Estimated by a model fitted to DFT

Compound & Method & Remark & W_sep [J/m²] \\
\hline
cubic VIr3(100) grown on tetragonal CuMnAs(100) & estimated r2SCAN+rVV10 & - & 4.17 \\
cubic CoSi(100) grown on tetragonal Cu2ZnSiTe4(001) & estimated r2SCAN+rVV10 & this method failed a lab check: work of separation & 1.58 \\